Estimated by a model fitted to DFT

| crystal | symmetry | case | functional | remark | result |
|---|---|---|---|---|---|
| α-quartz SiO2 | - | Y in place of one Si atom beside a S_O substitution | estimated HSE06 | shallow levels aren't counted | thermodynamic charge transition level (+1/0) from the valence band 2.49 eV |
| theta-Al2O3 | - | C_Al-Be_i complex | ML-predicted HSE06 | shallow levels aren't counted | transition level above valence band (-1/-2) 6.1 eV |
| monoclinic HfO2 | - | complex of substitutional Al on the Hf sublattice and a N_i interstitial | ML-estimated HSE06 | shallow levels aren't counted | +2/+1 charge-state transition energy above the VBM 1.72 eV |
| 4H-SiC | - | N on C's site next to Pd on C's site | ML-predicted HSE06 | shallow levels aren't counted | transition level above valence band (+2/+1) 0.76 eV |
| silicon | - | B_Si-Be_Si complex | estimated HSE06 | shallow levels aren't counted | -2/-3 level relative to the VBM 0.74 eV |
| zinc-blende InP | - | extra N atom between lattice sites immediately neighbouring Sn at a site normally held by In | ML-HSE06 | shallow levels aren't counted | ε(+1/0) above the valence band maximum 0.43 eV |
| HfZrO4 | Pc | complex of substitutional Cd on the Zr sublattice and Si at a Hf site, an ordered alloy | ML-estimated HSE06 | shallow levels aren't counted | thermodynamic +1/0 level above the valence band 0.88 eV |
| beta-Si3N4 | P63/m | first-neighbour pair formed by substitutional Ca on the Si site and a single Be interstitial | surrogate HSE06 | shallow levels aren't counted | ε(0/-2) above the valence band maximum 4.85 eV |
| InGaZnO4 | P2/m | Na_In substitution beside Ca on the Zn site, an ordered alloy | estimated HSE06 | shallow levels aren't counted | transition level above valence band (0/-1) 0.67 eV |
| baddeleyite (ZrO2) | - | La_Zr-Zr_i complex | ML-HSE06 | shallow levels aren't counted | E(0/-1) − E_VBM 4.71 eV |
| bulk hexagonal BN | - | Ti on B's site next to interstitial B | surrogate HSE06 | shallow levels aren't counted | 0/-1 charge-state transition energy above the VBM 3.92 eV |
| bixbyite In2O3 | - | Fe on In's site next to Zr on In's site | estimated HSE06 | shallow levels aren't counted | position of the +1/0 level above the VBM 2.03 eV |
| wurtzite GaN | - | Hf_Ga-C_i complex | ML-estimated HSE06 | shallow levels aren't counted | (+2/+1) level measured from the valence band maximum 1.21 eV |
| anatase TiO2 | - | complex of Hf in place of one Ti atom and an extra, interstitial Fe atom | ML-HSE06 | shallow levels aren't counted | location of ε(+4/+3) above the valence band edge 0.49 eV |
| wurtzite AlN | - | Fe_Al-La_Al pair | surrogate HSE06 | shallow levels aren't counted | ε(+2/+1) above the valence band maximum 0.06 eV |
| bixbyite Y2O3 | - | Si at an Y site beside As substituting for O | surrogate HSE06 | shallow levels aren't counted | +3/+2 ionization level above the VBM 1.93 eV |
| hexagonal GeO2 | - | complex of C in place of one O atom and a Mg_Ge substitution | ML-HSE06 | shallow levels aren't counted | location of ε(0/-1) above the valence band edge 4.57 eV |
| wurtzite ZnO | - | Mg substituting for Zn beside C at an O site | surrogate HSE06 | shallow levels aren't counted | +4/+2 level relative to the VBM 0.46 eV |
| zinc-blende GaAs | - | nearest-neighbor pair of an extra, interstitial chromium atom and arsenic in place of one gallium atom | surrogate HSE06 | shallow levels aren't counted | +1/0 level relative to the VBM 0.92 eV |
| diamond-cubic Ge | - | O on Ge's site next to Zn on Ge's site | ML-estimated HSE06 | shallow levels aren't counted | transition level above valence band (0/-1) 0.71 eV |